Formula	Space group	Functional	Result
LaGePd4Ga2	R-3m	ML-r²SCAN	CIELAB lightness L* 78
(H3O)4HfIrF12	P-1	ML-r2SCAN+rVV10	energy difference between the first and second conduction bands 3.0 eV